Surrogate-model predictions

A P_Al substitution beside Li in place of one Al atom in θ-Al2O3 (space group C2/m) was studied in estimated HSE06 (remark: shallow levels aren't counted), where its +2/+1 thermodynamic level (from VBM) equals 0.2 eV.

A Mg atom occupying a Hf site paired with substitutional P on the Hf sublattice in HfZrO4 (space group Pc) (an ordered alloy) was studied in ML-estimated HSE06 (remark: shallow levels aren't counted), where its transition level above valence band (+1/-1) equals 1.23 eV.

Within ML-estimated HSE06, a vacancy of O next to interstitial Cr in α-quartz SiO2 (space group P3221) (remark: shallow levels aren't counted) is found to have a +4/+2 charge-state transition energy above the VBM of 0.64 eV.

Br on O's site next to O on Ti's site in rutile TiO2 was studied in ML-HSE06 (remark: shallow levels aren't counted), where its transition level above valence band (0/-1) equals 2.55 eV.

A Be_B substitution paired with substitutional gallium on the boron sublattice in h-BN (space group P63/mmc) was studied in ML-estimated HSE06 (remark: shallow levels aren't counted), where its (0/-1) level measured from the valence band maximum equals 1.2 eV.

S on O's site next to interstitial N in HfSiO4 (space group I41/amd) was studied in ML-HSE06 (remark: shallow levels aren't counted), where its transition level for 0/-1 relative to the VBM equals 3.51 eV.

Within ML-predicted HSE06, Ta on La's site next to Zn on Al's site in rhombohedral LaAlO3 (space group R-3c) (remark: shallow levels aren't counted) is found to have a +1/0 thermodynamic level (from VBM) of 4.13 eV.

The nearest-neighbour pair of an empty Si lattice site and F on the Si sublattice in silicon was studied in ML-HSE06 (remark: shallow levels aren't counted), where its ε(0/-1) referenced to the valence band edge equals 0.95 eV.

The nearest-neighbour configuration of the Ge_Ga substitutional defect and Re substituting for Ga in wurtzite GaN was studied in ML-predicted HSE06 (remark: shallow levels aren't counted), where its transition level above valence band (+4/+3) equals 0.18 eV.

Within estimated HSE06, B on Zr's site next to interstitial C in monoclinic ZrO2 (remark: shallow levels aren't counted) is found to have a position of the +1/0 level above the VBM of 3.39 eV.

Within estimated HSE06, As substituting for O with Ti at a site normally held by Hf as its nearest neighbour in HfO2 (space group Pca21) (remark: shallow levels aren't counted) is found to have a ε(-2/-3) above the valence band maximum of 5.48 eV.

Within estimated HSE06, the first-neighbour pair formed by a single Cd atom replacing Ga and Si occupying one P site in zinc-blende GaP (space group F-43m) (remark: shallow levels aren't counted) is found to have a location of ε(0/-1) above the valence band edge of 0.2 eV.

A nearest-neighbor pair of a beryllium atom occupying a silicon site and a boron atom occupying a zirconium site in ZrSiO4 (space group I41/amd) was studied in ML-HSE06 (remark: shallow levels aren't counted), where its transition level above valence band (-1/-2) equals 2.18 eV.

A complex of carbon substituting for oxygen and calcium replacing a zinc atom in B4 ZnO was studied in estimated HSE06 (remark: shallow levels aren't counted), where its E(+2/+1) − E_VBM equals 0.89 eV.

Within ML-predicted HSE06, the B_Ge-O_Si complex in zinc-blende SiGe (space group F-43m) (an ordered alloy) (remark: shallow levels aren't counted) is found to have a ε(0/-1) − E_V of 0.75 eV.

Within ML-predicted HSE06, the As_Zn-Sn_Zn complex in zinc-blende ZnS (space group F-43m) (remark: shallow levels aren't counted) is found to have a ε(+1/-1) referenced to the valence band edge of 2.33 eV.